## β-Al0.5In0.25Ga1.25O3/β-Al1.25In0.25Ga0.5O3 on β-Al0.25Ga1.75O3(010)
an ML model of a dielectric-dependent hybrid + SOC results
remark: this method failed a lab check
valence band discontinuity ΔEv (positive if higher in β-Al0.5In0.25Ga1.25O3): 0.25 eV